Machine-learning estimates, not calculations

compound, method, remark, ideal work of separation (W_sep) [J/m^2]
Fm-3m Ac(111) on Pmmn CrSBr(001), estimated r²SCAN+rVV10, this method failed a lab check: work of separation, 0.6
Pnma Ru4Si3(001) on Pnma ZrGe(110), estimated r²SCAN+rVV10, -, 3.4
Pm-3m ScRh3(111)/Fd-3m HfW2(111) interface, estimated r²SCAN+rVV10, -, 5.5
Fm-3m Ir2P(110) on P-3m1 MgBr2(0001), estimated r²SCAN+rVV10, this method failed a lab check: work of separation, 0.3
R-3m PdCoO2(01-12)/Pnma LaLuO3(001) interface, estimated r²SCAN+rVV10, this method failed a lab check: work of separation, 1.9
Cmcm ZrGe2(010)/I4_1md TaAs(001) interface, estimated r²SCAN+rVV10, -, 4.4
Pm-3m NbO(110)/Fm-3m SnF3(110) interface, estimated r²SCAN+rVV10, this method failed a lab check: work of separation, 2.2
R-3m B13C2(01-15)/Fm-3m ScSb(100) interface, estimated r²SCAN+rVV10, -, 2
P-42_1c Pd4Se(110)/Pm-3m TiRu(100) interface, estimated r²SCAN+rVV10, -, 5.2
I4/mcm Zr2Si(101) on Cmcm ScSi(111), estimated r²SCAN+rVV10, -, 3.3
R-3c NdAlO3(10-14)/Fm-3m PrN(100) interface, estimated r²SCAN+rVV10, -, 1.1
Pm-3m NiAl(110)/Pnma Na2S5(110) interface, estimated r²SCAN+rVV10, this method failed a lab check: work of separation, 1.2
P-3m1 PtTe2(0001)/P-31m Ta2N(11-2-1) interface, estimated r²SCAN+rVV10, -, 1.7
R-3m KYS2(10-14)/F-43m BeTe(110) interface, estimated r²SCAN+rVV10, -, 0.5
P-3m1 Ta2C(10-10)/P2/c YTaO4(001) interface, estimated r²SCAN+rVV10, this method failed a lab check: work of separation, 2.5
Pnma SrGd2O4(001)/Fm-3m KBr(100) interface, estimated r²SCAN+rVV10, -, 0.4